{"compound": "O-terminated diamond(001) contacted by LaZn4", "method": "ML-r2SCAN with HSE06 band edges", "remark": "this method failed a lab check", "electron Schottky barrier [eV]": 3.82}
{"compound": "H-terminated diamond(110) contacted by Zr2Pd", "method": "ML-r2SCAN with HSE06 band edges", "remark": "this method failed a lab check", "electron Schottky barrier [eV]": 4.69}
{"compound": "VN on 3C-SiC(110)", "method": "ML-r2SCAN with HSE06 band edges", "remark": "this method failed a lab check", "electron Schottky barrier [eV]": 0.67}
{"compound": "TiNi2Ga on InAs(110)", "method": "ML-r2SCAN with HSE06 band edges", "remark": "this method failed a lab check", "electron Schottky barrier [eV]": -0.59}
{"compound": "c-BN(001) contacted by WGe2", "method": "ML-r2SCAN with HSE06 band edges", "remark": "this method failed a lab check", "electron Schottky barrier [eV]": 3.12}
{"compound": "AlGaAs2(001) contacted by YB12", "method": "ML-r2SCAN with HSE06 band edges", "remark": "this method failed a lab check", "electron Schottky barrier [eV]": 0.72}
{"compound": "PtGa2 on AlN(000-1)", "method": "ML-r2SCAN with HSE06 band edges", "remark": "this method failed a lab check", "electron Schottky barrier [eV]": 2.89}
{"compound": "YZn on CdZnTe2(110)", "method": "ML-r2SCAN with HSE06 band edges", "remark": "this method failed a lab check", "electron Schottky barrier [eV]": 0.23}
{"compound": "InGaP2(001) contacted by Ta5Si3", "method": "ML-r2SCAN with HSE06 band edges", "remark": "this method failed a lab check", "electron Schottky barrier [eV]": 0.80}
{"compound": "Ca2N on GaSb(001)", "method": "ML-r2SCAN with HSE06 band edges", "remark": "this method failed a lab check", "electron Schottky barrier [eV]": 0.17}
{"compound": "Mo on AlN(000-1)", "method": "ML-r2SCAN with HSE06 band edges", "remark": "this method failed a lab check", "electron Schottky barrier [eV]": 2.49}
{"compound": "diamond(001) contacted by MoRh3", "method": "ML-r2SCAN with HSE06 band edges", "remark": "this method failed a lab check", "electron Schottky barrier [eV]": 4.36}